ML-DFT-HSE06 gives ordered Ba₀.₆Sr₀.₄B₃N₃F₂ (space group P1̄) a predicted band gap E_g of 5.45 eV.

ML-PBE0 gives ordered Cs₂.₂₅Rb₀.₇₅B₆O₁₀Cl (space group R3m) a predicted band gap E_g of 7.23 eV.